{"formula": "P-4m2 InGaSb2(100) [zincblende (110)] on P-3m1 La2O2S(0001)", "xc": "ML-r²SCAN+rVV10 with HSE06 band edges", "valence offset (film less substrate) [eV]": 2.15}
{"formula": "87.6HfO₂·9La₂O₃·3.4Al₂O₃ glass", "xc": "ML-r²SCAN with HSE06's shift", "remark": "a learned potential made the glass; this method failed a lab check", "estimated Tauc gap [eV]": 5.54}
{"formula": "amorphous As74In23Sc3 oxide", "xc": "an ML model of a learned potential", "density [g/cm³]": 3.89}
{"formula": "TlScMo₂O₈", "sg": "No. 164", "xc": "ML-HSE", "electronic permittivity": 3.24}